Surrogate-model predictions

ML-r2SCAN+rVV10 run on film of hexagonal lanthanum fluoride selenide (10-12) on indium monoselenide (0001) [P6₃/mmc] finished: separation work = 0.3 J m-2
ML-r2SCAN+rVV10 run on film of cubic silicon(111) on β-BaO₂H₂(001) finished: separation work = 1.21 J m-2
ML-r2SCAN+rVV10 run on film of tetragonal Hf₂Ge(101) on hexagonal titanium diboride (0001) finished: separation work = 4.46 J m-2
ML-r2SCAN+rVV10 run on P6222 NbSi2(10-11) on P63/mmc Ru(0001) finished: separation work = 4.76 J m-2